Machine-learning estimates for known or invented materials:

At the ML-r²SCAN level, YbGdSb4 [R3m] shows a lowest plasmon of 14 eV. According to ML-r²SCAN + spin-orbit coupling, Rb2Bi(AsO3)5 [Aem2] has a r2SCAN gap with the coupling of 3.4 eV. At the ML-r²SCAN level, Cr4Si3 [P-1] shows a volume of 13 Å³ per atom. At the ML-r²SCAN level, the (102) surface of NdOPZn [P4/nmm] shows a tensile surface stress averaged over directions of 1.5 N/m. According to ML-r²SCAN, FO4Sc3 [Cmcm] has a hole mass (along c) of 2.0 m_e. At the ML-r²SCAN+rVV10 shifted to the HSE06 gap level, Br3Li4Nb3Te [P3m1] shows a predicted onset above band gap of 0.47 eV. At the ML-r²SCAN level, Mg6NiGe5 [C2/m] shows a states at Fermi level of 0.31 per eV per atom. According to ML-r²SCAN+rVV10, glassy Ge18Sb10Te64Se8 (remark: a learned potential made the glass) has a mean bond length of 2.72 Å. At the ML-r²SCAN level, Ga4MgRh2 [P4_2/mnm] shows a permittivity at 633 nm (ε1) of 5. At the ML-r²SCAN+rVV10 level, Nb5GaTe2 [I4/mmm] shows a reflectance (450 nm) of 51 %. According to ML-r²SCAN with HSE06 band edges, Cr on Ga's site in Sr3GaN3 [P63/m] (in the growth that favours it most) (remark: further charges may be stable) has a formation energy with Fermi level at valence band top (charge +2) of -1.0 eV. At the ML-r²SCAN level, Ti2NbCuWN6 [I-4m2] shows a net magnetic moment of 0.00 μB per atom.